Estimates for ideal, clean interfaces

| Compound | Theory | Remark | Ideal work of separation [J/m2] |
|---|---|---|---|
| ZrH2(101) deposited on LaOCl(001) | ML-predicted r2SCAN+rVV10 | this method failed a lab check: work of separation | 0.4 |
| ThN(111) deposited on FeAl3Si2(100) | ML-predicted r2SCAN+rVV10 | - | 2.8 |
| Ag(110) deposited on CuAl(001) | ML-predicted r2SCAN+rVV10 | - | 2.1 |
| Pm-3m ThTe(110) on Fd-3m LaRh2(111) | ML-predicted r2SCAN+rVV10 | - | 2.4 |
| Cs2ZrCl6(110) deposited on Bi2Sn2O7(110) | ML-predicted r2SCAN+rVV10 | - | 0.4 |
| FeRh(110) deposited on Ta(110) | ML-predicted r2SCAN+rVV10 | - | 4.5 |
| Im-3m Fe(110) on Pm-3m TbMg(100) | ML-predicted r2SCAN+rVV10 | - | 3.1 |
| Ta2N(10-10) deposited on TlCl(110) | ML-predicted r2SCAN+rVV10 | this method failed a lab check: work of separation | 1.4 |
| NbRh3(100) deposited on CuSe2(101) | ML-predicted r2SCAN+rVV10 | - | 3.7 |
| Cmcm VB(010) on I-4 ZnGa2Te4(100) | ML-predicted r2SCAN+rVV10 | this method failed a lab check: work of separation | 2.3 |
| KMgH3(110) deposited on AgCl(100) | ML-predicted r2SCAN+rVV10 | - | 0.8 |
| YNi2(100) deposited on YAg(100) | ML-predicted r2SCAN+rVV10 | - | 3.1 |